Surrogate-model predictions

Formula; System; Functional; Remark; Result
β-Ga2O3; Ta atom occupying a Ga site paired with a V_Ga vacancy; ML-estimated HSE06; -; energy gain upon Ta_Ga(+2) + v_Ga(0) → Ta_Ga–v_Ga(+2) 0.72 eV
sinoite (Si2N2O); nearest-neighbor pair of C at an O site and substitutional Ba on the Si sublattice; surrogate HSE06; shallow levels aren't counted; thermodynamic charge transition level (-3/-4) from the valence band 4.89 eV